Surrogate-model predictions

Ga(111) (Cmce)/AlSb(110) (F-43m) was studied in ML-r2SCAN+rVV10 (remark: this method failed a lab check: work of separation), where its work of interfacial separation equals 1.06 J/m2.

Mo(110) (Im-3m)/CuInTe₂(110) (I-42d) was studied in ML-r2SCAN+rVV10 (remark: this method failed a lab check: work of separation), where its work of interfacial separation equals 2.19 J/m2.

Within ML-r2SCAN+rVV10, Cmcm Pd3S(001) on I41/amd HfSiO4(101) (remark: this method failed a lab check: work of separation) is found to have a work of interfacial separation of 1.32 J/m2.

Within ML-r2SCAN+rVV10, Nd₂O₂S(0001) (P-3m1)/Rb₂PtCl₆(111) (Fm-3m) is found to have a work of interfacial separation of 0.64 J/m2.

Within ML-r2SCAN+rVV10, Fd-3m LiGa(100) on Pm-3m TaIr3(100) is found to have a work of interfacial separation of 3.91 J/m2.

Ni₃N(0001) (P6₃22)/AlSb(111)B (F-43m) was studied in ML-r2SCAN+rVV10 (remark: this method failed a lab check: work of separation), where its work of interfacial separation equals 2.89 J/m2.

LuPd(110) (Pm-3m)/ScNiSb(110) (F-43m) was studied in ML-r2SCAN+rVV10 (remark: this method failed a lab check: work of separation), where its work of interfacial separation equals 2.37 J/m2.

PdAs₂(110) (Pa-3)/Ni₃Ge(110) (Pm-3m) was studied in ML-r2SCAN+rVV10, where its work of interfacial separation equals 3.33 J/m2.

Within ML-r2SCAN+rVV10, LuPd(100) (Pm-3m)/K₂Te(110) (Fm-3m) (remark: this method failed a lab check: work of separation) is found to have a work of interfacial separation of 0.79 J/m2.

Within ML-r2SCAN+rVV10, RbF(100) (Fm-3m)/LaLuO₃(100) (Pnma) is found to have a work of interfacial separation of 0.63 J/m2.

Within ML-r2SCAN+rVV10, Fm-3m NiSi2(111) on R-3m Sb2Te3(0001) (remark: this method failed a lab check: work of separation) is found to have a work of interfacial separation of 0.45 J/m2.

Within ML-r2SCAN+rVV10, Ta₂N(10-10) (P-31m)/Gd₂Ti₂O₇(100) (Fd-3m) (remark: this method failed a lab check: work of separation) is found to have a work of interfacial separation of 2.34 J/m2.

Within ML-r2SCAN+rVV10, Mo₃Si(100) (Pm-3n)/CuBSe₂(110) (I-42d) (remark: this method failed a lab check: work of separation) is found to have a work of interfacial separation of 2.13 J/m2.

Within ML-r2SCAN+rVV10, Pnma Pd3B(001) on Fm-3m HfC(100) is found to have a work of interfacial separation of 2.54 J/m2.

MgCu₂(100) (Fd-3m)/WSi₂(001) (I4/mmm) was studied in ML-r2SCAN+rVV10, where its work of interfacial separation equals 2.97 J/m2.

Within ML-r2SCAN+rVV10, CoSi₂(110) (Fm-3m)/CuGaS₂(101) (I-42d) (remark: this method failed a lab check: work of separation) is found to have a work of interfacial separation of 1.41 J/m2.